Output of a DFT surrogate for known or invented materials (not simulated directly).

* Au(001) on Si-ended La2SiO5(010) (X1 oxyorthosilicate structure): ML-r2SCAN+rVV10 with HSE06 band edges φBn 3.0 eV
* a-Si-Sn-Te (26 at.% Sn and 25 at.% Te, balance Si): ML-r2SCAN with HSE06's shift (remark: a learned potential made the glass; this method failed a lab check) estimated optical band gap Eg from the Tauc plot 0.5 eV
* monoclinic MgTi2FN4 (P2/m, #10): ML-r2SCAN meta-GGA estimated energy band gap 0.0 eV
* triclinic LiTiHF6 (P1, #1): ML-HSE06 hybrid DFT estimated energy band gap 6.9 eV